Surrogate-model predictions

## monoclinic HfO2, Na_Hf-Ta_Hf complex
ML-estimated HSE06 results
binding energy (Fermi level at the host's own trapped hole's level): -0.12 eV

## SiC (space group F-43m), interstitially diffusing Ru in the +3 charge state, 3C
surrogate r2SCAN results
rate-limiting migration barrier: 2.91 eV